Machine-learning estimates, not calculations

Calculations on pentatungsten trisilicide (110) [I4/mcm] on a tantalum digermanide (10-10) [P6222] substrate with ML-estimated r2SCAN+rVV10 yield an interfacial work of separation of 3.63 J/m2. With ML-estimated r2SCAN+rVV10, we obtain for barium oxide (100) [Fm-3m] on a barium calcium tungstate (001) [I4/m] substrate an interfacial work of separation of 0.96 J/m2. With ML-estimated r2SCAN+rVV10, we obtain for cadmium sulfide (11-20) [P63mc] on an aluminum arsenide (110) [F-43m] substrate an interfacial work of separation of 0.76 J/m2. Calculations on Pd2B (101) [Pnnm] on a Zr2InN (0001) [P63/mmc] substrate with ML-estimated r2SCAN+rVV10 yield an interfacial work of separation of 4.57 J/m2. Calculations on R-3m LaCuO2(11-20) on Fd-3m Ge(110) with ML-estimated r2SCAN+rVV10 yield an interfacial work of separation of 0.89 J/m2. With ML-estimated r2SCAN+rVV10, we obtain for iron (100) [Im-3m] on a copper niobium sulfide (100) [P-43m] substrate (remark: this method failed a lab check: work of separation) an interfacial work of separation of 1.88 J/m2. Calculations on sodium bifluoride (11-20) [R-3m] on a hafnium triselenide (001) [P21/m] substrate with ML-estimated r2SCAN+rVV10 yield an interfacial work of separation of 0.22 J/m2. With ML-estimated r2SCAN+rVV10, we obtain for titanium ditelluride (0001) [P-3m1] on an aluminum fluoride (01-12) [R-3c] substrate (remark: this method failed a lab check: work of separation) an interfacial work of separation of 0.18 J/m2. With ML-estimated r2SCAN+rVV10, we obtain for Fm-3m Ir(100) on R-3 CaSnO3(01-12) (remark: this method failed a lab check: work of separation) an interfacial work of separation of 1.85 J/m2. Calculations on Immm LiC(101) on Fm-3m Na2S(111) with ML-estimated r2SCAN+rVV10 yield an interfacial work of separation of 0.37 J/m2. Calculations on bismuth ferrite (11-20) [R3c] on an yttrium scandate (001) [Pnma] substrate with ML-estimated r2SCAN+rVV10 yield an interfacial work of separation of 3.05 J/m2. Calculations on rubidium selenide (110) [Fm-3m] on an yttrium scandate (100) [Pnma] substrate with ML-estimated r2SCAN+rVV10 yield an interfacial work of separation of 0.98 J/m2.